Surrogate-model predictions

Formula & Space group & Case & Theory & Migration barrier [eV] \\
\hline
zinc blende aluminum arsenide & F$\bar{4}$3m, no. 216 & diffusion of aluminum-site tantalum via aluminum vacancies, q=-1 & surrogate HSE06 & 2.03 \\
zinc blende boron nitride & F$\bar{4}$3m, no. 216 & gold interstitial migration, q=-1 & estimated r2SCAN & 3.02 \\
zinc blende ZnS & F$\bar{4}$3m, no. 216 & cobalt interstitial migration, q=+1 & surrogate HSE06 & 0.54 \\
fcc iridium & Fm$\bar{3}$m, no. 225 & diffusion of iridium-site niobium via iridium vacancies & ML-predicted r2SCAN & 2.46 \\
polar orthorhombic hafnium oxide & Pca2$_1$, no. 29 & nitrogen interstitial migration, q=-1 & surrogate r2SCAN & 0.87 \\
3C-silicon carbide & F$\bar{4}$3m, no. 216 & diffusion of carbon-site gold via carbon vacancies, q=-1 & ML-HSE06 & 5.37 \\
Y3Al5O12 & Ia-3d & Cr migration by the interstitial mechanism, garnet, charge +3 & surrogate HSE06 & 1.2 \\
bcc niobium & Im$\bar{3}$m, no. 229 & helium interstitial migration & estimated r2SCAN & 0.11 \\
rutile tin dioxide & P4$_2$/mnm, no. 136 & carbon interstitial migration, q=+2 & estimated HSE06 & 1.47 \\
corundum alumina & R$\bar{3}$c, no. 167 & arsenic interstitial migration, q=0 & ML-estimated r2SCAN & 1.6 \\
bixbyite indium oxide & Ia$\bar{3}$, no. 206 & diffusion of indium-site nickel via indium vacancies, q=-2 & ML-estimated r2SCAN & 2.17 \\
TiSi2 & Fddd & I migration by the vacancy mechanism, C54, on Si's site, paired with a vacancy of Si & ML-predicted r2SCAN & 1.28 \\
bulk 2H-tungsten disulfide & P6$_3$/mmc, no. 194 & tellurium interstitial migration, q=+2 & estimated r2SCAN & 1.29 \\
rhombohedral lanthanum aluminate & R$\bar{3}$c, no. 167 & arsenic interstitial migration, q=+5 & surrogate r2SCAN & 2.66 \\
β-gallium oxide & C2/m, no. 12 & palladium interstitial migration, q=+4 & surrogate r2SCAN & 1.44 \\
zircon-type hafnium silicate & I4$_1$/amd, no. 141 & sulfur interstitial migration, q=0 & surrogate r2SCAN & 0.42 \\
HfZrO4 & Pc & Cr migration by the interstitial mechanism, ordered ferroelectric, charge +3 & estimated r2SCAN & 2.67 \\
tetragonal zirconia & P4$_2$/nmc, no. 137 & diffusion of zirconium-site tantalum via zirconium vacancies, q=-3 & surrogate HSE06 & 3.47 \\
wurtzite zinc oxide & P6$_3$mc, no. 186 & diffusion of zinc-site rhenium via zinc vacancies, q=+3 & surrogate HSE06 & 2.37 \\
zinc blende cadmium telluride & F$\bar{4}$3m, no. 216 & diffusion of tellurium-site fluorine via tellurium vacancies, q=+3 & estimated r2SCAN & 1.1 \\
rhombohedral lithium tantalate & R3c, no. 161 & hydrogen interstitial migration, q=-1 & ML-estimated r2SCAN & 0.92 \\
TiN & Fm-3m & Cl migration by the vacancy mechanism, rock-salt, on N's site, paired with a vacancy of N & ML-r2SCAN & 3.41 \\
Rh & Fm-3m & Au migration by the vacancy mechanism, fcc, on Rh's site, paired with a vacancy of Rh & ML-estimated r2SCAN & 1.78 \\
rutile titanium dioxide & P4$_2$/mnm, no. 136 & diffusion of titanium-site iron via titanium vacancies, q=0 & ML-r2SCAN & 1.91 \\
fluorite-type calcium fluoride & Fm$\bar{3}$m, no. 225 & rhenium interstitial migration, q=+1 & estimated r2SCAN & 2.11 \\
La2O3 & P-3m1 & Pd migration by the interstitial mechanism, hexagonal, charge 0 & surrogate r2SCAN & 0.62 \\
tetragonal tin monoxide & P4/nmm, no. 129 & nitrogen interstitial migration, q=0 & ML-estimated HSE06 & 1.41 \\
bixbyite yttrium oxide & Ia$\bar{3}$, no. 206 & tellurium interstitial migration, q=-2 & estimated HSE06 & 1.64 \\
rutile germanium dioxide & P4$_2$/mnm, no. 136 & carbon interstitial migration, q=0 & estimated r2SCAN & 1.8 \\
diamond-cubic carbon & Fd$\bar{3}$m, no. 227 & diffusion of carbon-site hydrogen via carbon vacancies, q=+1 & ML-r2SCAN & 3.78 \\
wurtzite gallium nitride & P6$_3$mc, no. 186 & diffusion of gallium-site strontium via gallium vacancies, q=-4 & ML-estimated HSE06 & 2.64 \\
zinc blende gallium arsenide & F$\bar{4}$3m, no. 216 & strontium interstitial migration, q=+2 & ML-estimated r2SCAN & 1.39 \\